Estimated by a model fitted to DFT

Calculations on P3221 SiO2(10-10) on C2/c Nb2O5(001) with surrogate r2SCAN+rVV10 yield an ideal work of separation (W_sep) of 2.1 J/m². With surrogate r2SCAN+rVV10, we obtain for Pm-3n V3Ge(110) on Pnma Ca3SiO(100) (remark: this method failed a lab check: work of separation) an ideal work of separation (W_sep) of 2.12 J/m².